# A fitted model's guesses for known or invented materials (not calculations)

ML-r²SCAN+rVV10 run on LaBiSe3 in P21/m finished: elastic modulus c12 = 38 GPa
ML-r²SCAN run on Sr2Pd3Sb in R-3m finished: elastic modulus c12 = 51 GPa
ML-r²SCAN run on ScFeCoCu in #86 finished: elastic modulus c12 = 101 GPa
ML-r²SCAN run on Be3CdGa8Se16 in Pnn2 finished: elastic modulus c12 = 27 GPa
ML-r²SCAN run on Ba2TiGa2 in C2/m finished: elastic modulus c12 = 20 GPa
ML-r²SCAN run on ZnV2O6 in P-42m finished: elastic modulus c12 = 80 GPa
ML-r²SCAN run on Ir2AuIn3 in Pmc21 finished: elastic modulus c12 = 115 GPa
ML-r²SCAN+U run on Cr(SeO4)F in C2/c finished: elastic modulus c12 = 31 GPa
ML-r²SCAN run on CaMnCoGe2 in #119 finished: elastic modulus c12 = 32 GPa
ML-r²SCAN+U run on Mn3O2F6 in #7 finished: elastic modulus c12 = 62 GPa
ML-r²SCAN run on HfNi4Pd in #216 finished: elastic modulus c12 = 146 GPa
ML-r²SCAN run on Au4Zn in #87 finished: elastic modulus c12 = 134 GPa
ML-r²SCAN run on Pu2RuGa3 in #194 finished: elastic modulus c12 = 64 GPa
ML-r²SCAN run on Y3CoAl5 in P-62m finished: elastic modulus c12 = 44 GPa
ML-r²SCAN+rVV10 and r²SCAN run on MgSe in #186 finished: elastic modulus c12 = 43 GPa
ML-r²SCAN+rVV10 run on Ba2ReGa in #160 finished: elastic modulus c12 = 26 GPa
ML-r²SCAN run on La2IrPtGe4 in Amm2 finished: elastic modulus c12 = 75 GPa
ML-r²SCAN run on Cu2GeS3 in #9 finished: elastic modulus c12 = 60 GPa
ML-r²SCAN run on NaMgSb in #129 finished: elastic modulus c12 = 10 GPa
ML-r²SCAN run on BaCa5CoCu3 in #24 finished: elastic modulus c12 = 17 GPa
ML-r²SCAN run on Zr2Co2Ni7Ir in #107 finished: elastic modulus c12 = 154 GPa
ML-r²SCAN+rVV10 run on Ag2SbTe4 in #121 finished: elastic modulus c12 = 31 GPa
ML-r²SCAN+rVV10 run on BTeF in P21/m finished: elastic modulus c12 = 17 GPa
ML-r²SCAN run on SrNi4Ge12 in Im-3 finished: elastic modulus c12 = 73 GPa
ML-r²SCAN+rVV10 run on La4Se3 in #166 finished: elastic modulus c12 = 35 GPa
ML-r²SCAN run on Sr2Ca4Y in #156 finished: elastic modulus c12 = 11 GPa
ML-r²SCAN run on SrCu3Ti4O12 in #204 finished: elastic modulus c12 = 132 GPa
ML-r²SCAN+rVV10 run on ordered Hf2Zn3Te3.5Se2S0.5 in #107 finished: elastic modulus c12 = 29 GPa
ML-r²SCAN run on La2Pd3AgSi4 in P-4m2 finished: elastic modulus c12 = 61 GPa
ML-r²SCAN+rVV10 run on ordered W0.75Mo0.25S2 in #187 finished: elastic modulus c12 = 61 GPa
ML-r²SCAN+rVV10 run on Al3H7S in #156 finished: elastic modulus c12 = 21 GPa
ML-r²SCAN+rVV10 run on C14H16N6NiO4P2 in #2 finished: elastic modulus c12 = 12 GPa